Surrogate-model predictions

1. 4H-SiC (space group P63mc), Ga on Si's site next to Sr on C's site: ML-estimated HSE06 (remark: shallow levels aren't counted) charge-state transition level (+3/+1) referenced to the VBM 0.72 eV
2. zircon-type ZrSiO4, gallium dopant on a silicon site adjacent to a scandium dopant on a zirconium site: surrogate HSE06 E_bind for neutral defects (positive means attraction) 0.47 eV
3. alpha-Al2O3 (space group R-3c), Cl on O's site next to interstitial K: estimated HSE06 (remark: shallow levels aren't counted) charge-state transition level (+2/0) under the CBM 1.09 eV
4. HfO2 (space group Pca21, orthorhombic), arsenic dopant on a hafnium site adjacent to a sulfur dopant on an oxygen site: surrogate HSE06 E_bind for As_{Hf}^{-1} + S_{O}^{0} ⇌ (As_{Hf}–S_{O})^{-1} (positive means attraction) 1.08 eV
5. WSe2 (space group P63/mmc, hexagonal), interstitial arsenic diffusion, bulk 2H, q=-1: ML-estimated HSE06 migration barrier 1.1 eV
6. BN (space group F-43m), Hf on B's site next to O on N's site: ML-estimated HSE06 (remark: shallow levels aren't counted) charge-state transition level (0/−2) referenced to the VBM 5.23 eV
7. zinc-blende GaAs (space group F-43m, cubic), copper dopant on a gallium site adjacent to a germanium dopant on a gallium site: estimated HSE06 E_bind for Cu_{Ga}^{-1} + Ge_{Ga}^{+1} ⇌ (Cu_{Ga}–Ge_{Ga})^{0} (positive means attraction) 0.35 eV
8. InGaZnO4 (space group P2/m, monoclinic), cadmium dopant on a gallium site adjacent to lithium in an interstitial position, long-range-ordered alloy: surrogate HSE06 E_bind for Cd_{Ga}^{0} + Li_{i}^{+1} ⇌ (Cd_{Ga}–Li_{i})^{+1} (positive means attraction) 0.18 eV
9. m-ZrO2, beryllium dopant on a zirconium site adjacent to the oxygen vacancy: ML-HSE06 (remark: shallow levels aren't counted) charge-state transition level (0/−1) referenced to the VBM 4.55 eV
10. TiSi2 (space group Fddd, orthorhombic), titanium-vacancy-assisted migration of titanium-site sulfur, C54: ML-estimated r²SCAN migration barrier 4.05 eV
11. molybdenite (MoS2) (space group P63/mmc, hexagonal), rhenium dopant on a molybdenum site adjacent to the molybdenum self-interstitial: ML-estimated HSE06 E_bind for Re_{Mo}^{0} + Mo_{i}^{0} ⇌ (Re_{Mo}–Mo_{i})^{0} (positive means attraction) 0.73 eV
12. alpha-CaF2, molybdenum dopant on a calcium site adjacent to the calcium vacancy: surrogate HSE06 E_bind for Mo_{Ca}^{+2} + V_{Ca}^{-2} ⇌ (Mo_{Ca}–V_{Ca})^{0} (positive means attraction) 1.71 eV
13. C (space group Fd-3m, cubic), antimony at a substitutional site adjacent to nitrogen in an interstitial position: estimated HSE06 (remark: shallow levels aren't counted) charge-state transition level (+2/+1) referenced to the VBM 0.68 eV
14. tetragonal rutile SnO2, hafnium dopant on a tin site adjacent to a strontium dopant on a tin site: surrogate HSE06 (remark: shallow levels aren't counted) charge-state transition level (+1/0) referenced to the VBM 0.44 eV
15. β-Ga2O3 (space group C2/m, monoclinic), antimony dopant on a gallium site adjacent to the oxygen self-interstitial: ML-predicted HSE06 (remark: shallow levels aren't counted) charge-state transition level (+2/0) referenced to the VBM 2.12 eV
16. CuAu-I ordered InGaAs2 (space group P-4m2, tetragonal), hafnium dopant on a gallium site adjacent to nitrogen in an interstitial position, long-range-ordered alloy: ML-HSE06 E_bind for EF at the CBM (positive means attraction) 0.87 eV
17. A-La2O3, zirconium dopant on a lanthanum site adjacent to vanadium in an interstitial position: ML-predicted HSE06 E_bind for EF at midgap (positive means attraction) 0.38 eV
18. wurtzite AlN, sulfur dopant on a nitrogen site adjacent to cobalt in an interstitial position: ML-predicted HSE06 E_bind for neutral defects (positive means attraction) 1.1 eV
19. wurtzite GaN (space group P63mc), F on N's site next to interstitial Ga: surrogate HSE06 (remark: shallow levels aren't counted) charge-state transition level (+1/0) referenced to the VBM 3.02 eV
20. HfZrO4 (space group Pc, monoclinic), calcium dopant on a zirconium site adjacent to the zirconium self-interstitial, long-range-ordered alloy: ML-estimated HSE06 (remark: shallow levels aren't counted) charge-state transition level (−3/−4) referenced to the VBM 5.47 eV
21. Y2O3 (space group Ia-3, cubic), interstitial sulfur diffusion, bixbyite, q=+2: ML-estimated r²SCAN migration barrier 1.66 eV
22. bixbyite In2O3, arsenic dopant on an indium site adjacent to iron in an interstitial position: surrogate HSE06 E_bind for As_{In}^{0} + Fe_{i}^{+1} ⇌ (As_{In}–Fe_{i})^{+1} (positive means attraction) 0.85 eV
23. CoSi2 (space group Fm-3m, cubic), silicon-vacancy-assisted migration of silicon-site aluminum, fluorite-type: ML-estimated r²SCAN migration barrier 2.21 eV
24. rutile GeO2, beryllium in an interstitial position adjacent to manganese in an interstitial position: surrogate HSE06 (remark: shallow levels aren't counted) charge-state transition level (+3/+2) under the CBM 1.28 eV
25. beta-Si3N4 (space group P63/m, hexagonal), arsenic dopant on a silicon site adjacent to a zirconium dopant on a silicon site: estimated HSE06 E_bind for As_{Si}^{-1} + Zr_{Si}^{-2} ⇌ (As_{Si}–Zr_{Si})^{-3} (positive means attraction) 0.41 eV
26. Si (space group Fd-3m), I migration by the vacancy mechanism, diamond-cubic, on Si's site, paired with a vacancy of Si, charge -1: ML-r²SCAN migration barrier 1.92 eV
27. LiTaO3 (space group R3c, rhombohedral), interstitial iron diffusion, rhombohedral, q=0: ML-estimated r²SCAN migration barrier 0.74 eV
28. Cu2O (space group Pn-3m, cubic), interstitial palladium diffusion, cuprite, q=0: ML-predicted HSE06 migration barrier 0.56 eV
29. B3 AlAs, antimony dopant on an aluminum site adjacent to oxygen in an interstitial position: estimated HSE06 E_bind for EF at the VBM (positive means attraction) 0.09 eV
30. Sc2O3 (space group Ia-3), Na migration by the vacancy mechanism, bixbyite, on Sc's site, paired with a vacancy of Sc, charge -5: ML-r²SCAN migration barrier 2.34 eV
31. sinoite (Si2N2O), nitrogen on the oxygen site adjacent to nitrogen on the silicon site: ML-predicted HSE06 E_bind for N_{O}^{-1} + N_{Si}^{-1} ⇌ (N_{O}–N_{Si})^{-2} (positive means attraction) 1.02 eV
32. wurtzite ZnO (space group P63mc), interstitial C next to interstitial Zn: estimated HSE06 E_bind for neutral defects (positive means attraction) 0.78 eV